Machine-learning estimates, not calculations

ML-HSE06 run on 4H-SiC, Pd on the Si site next to Se replacing a C atom finished: fixed-charge binding energy for Pd_Si(-2) + Se_C(+2) → Pd_Si–Se_C(0) = 2.73 eV